ML-r2SCAN meta-GGA gives tetragonal Pd2Si2Y in I4/mmm, no. 139 an elastic constant C44 of 72.9 GPa. ML-r2SCAN+U gives tetragonal AcBr2Cl4Cs2 in I4/mmm, no. 139 a predicted direct band gap of 2.74 eV. ML-r2SCAN meta-GGA predicts that tetragonal AlAu3Ba2In4 in P-4m2, no. 115 has an absorptive part ε_2 of the complex permittivity for 633 nm light of 16.9. ML-HSE06 hybrid DFT predicts that B on Si's site in MgAl2Si2O8 in Cmce (remark: further charges may be stable) has a (-1/0) CTL below the CBM of 4.83 eV. ML-r2SCAN meta-GGA gives tetragonal AgInMn2RhY3 in P4/mmm, no. 123 a wavelength of the reflectance dip of 466 nm. ML-r2SCAN meta-GGA gives YHf4Sc2Cu in R-3m a phonon contribution to the static permittivity of 8.1. ML-r2SCAN meta-GGA predicts that tetragonal Al6K in P4/nbm, no. 125 has a Q_LSP (−ε′/ε″) at 633 nm of 0.23. ML-r2SCAN meta-GGA gives a (001) slab of tetragonal AuBa2Ge3Mg4 in P-4m2, no. 115 a mean of the two principal surface stresses (tension positive) of 0.49 N/m. ML-r2SCAN meta-GGA predicts that tetragonal BeGeMn2S4 in I-42m, no. 121 has an inverse volume compressibility of 61 GPa. ML-r2SCAN+rVV10 shifted to the HSE06 gap gives triclinic I3InRb in P-1, no. 2 a RI (long-wavelength limit) of 2.03. ML-r2SCAN meta-GGA gives tetragonal Pt2RhTi in P4/mmm, no. 123 an interband part of Im ε(ω) at a photon energy of 5 eV of 6.60. ML-r2SCAN meta-GGA gives trigonal H6O6SnSr2 in P-31m, no. 162 a V/N of 10.9 A^3/atom.